# ML estimates for materials that may not exist (not calculations)

BaSi3 in Pm-3m; ML-r²SCAN; elastic constant C<sub>44</sub> 47.8 GPa
B<sub>2</sub>Be<sub>3</sub>O<sub>18</sub>Si<sub>6</sub> in #192; ML-r2SCAN shifted to the HSE06 gap; static electronic birefringence 0.0060